Properties predicted by machine learning (not first-principles results)

ML-r2SCAN with HSE06 band edges predicts that the point defect S_Bi in Ta4Co5Bi5 intermetallic in I-4 (remark: further charges may be stable) has a transition level above valence band (+1/0) of 1.21 eV.
ML-r2SCAN+rVV10 with HSE06 band edges gives the point defect V_Sb in Sr4Sb2Se in Pbam (remark: further charges may be stable) a transition level above valence band (+1/0) of 1.21 eV.
ML-DD-RSH-CAM gives the point defect Zn_S in MgZn3S4 (magnesium zinc sulfide) in I-42m (remark: further charges may be stable) a transition level above valence band (+1/0) of 2.83 eV.
ML-r2SCAN with HSE06 band edges gives the point defect F_S in Y3ONS2 in C2/m (remark: further charges may be stable) a transition level above valence band (+1/0) of 3.14 eV.
ML-HSE gives the point defect Ag_Al in AgAlGeSe4 in I-4 (remark: further charges may be stable) a transition level above valence band (+1/0) of 0.15 eV.
ML-r2SCAN with HSE06 band edges predicts that the point defect V_P in LiHoCdP2 (lithium holmium cadmium phosphide) in P-3m1 (remark: further charges may be stable; 4f levels left out) has a transition level above valence band (+1/0) of 1.11 eV.
ML-HSE predicts that the point defect Zn_Ag in wurtz-stannite Ag2ZnSiS4 (remark: further charges may be stable) has a transition level above valence band (+1/0) of 2.48 eV.
ML-r2SCAN with HSE06 band edges predicts that the point defect W_Ta in tri-α-PbO2-type ZnTa2O6 (remark: further charges may be stable) has a transition level above valence band (+1/0) of 3.76 eV.
ML-HSE predicts that Co on Ga's site in InGaAs2 in I-42d (remark: further charges may be stable) has a transition level above valence band (+1/0) of 0.01 eV.
ML-r2SCAN with HSE06 band edges predicts that N vacancy in CaMgTiCN4 in P-1 (remark: further charges may be stable) has a transition level above valence band (+1/0) of 2.52 eV.
ML-r2SCAN with HSE06 band edges predicts that the point defect V_S in SiB2S3 in Im-3 (remark: further charges may be stable) has a transition level above valence band (+1/0) of 0.42 eV.
ML-HSE gives the point defect Zn_i in CsZnBi intermetallic in Cmcm (remark: further charges may be stable) a transition level above valence band (+1/0) of 0.54 eV.
ML-r2SCAN with HSE06 band edges gives the point defect V_O in RaO (radium oxide) in P6_3/mmc (remark: further charges may be stable) a transition level above valence band (+1/0) of 3.10 eV.
ML-HSE predicts that the point defect Cl_O in CaZrGeO5 in P-1 (remark: further charges may be stable) has a transition level above valence band (+1/0) of 4.52 eV.
ML-DD-RSH-CAM gives the point defect O_N in Al2(CN2)3 in R-3c (remark: further charges may be stable) a transition level above valence band (+1/0) of 3.76 eV.
ML-r2SCAN with HSE06 band edges gives the point defect Mo_Tc in RaTcO3 (radium technetium oxide) in P6_3/mmc (remark: further charges may be stable) a transition level above valence band (+1/0) of 1.12 eV.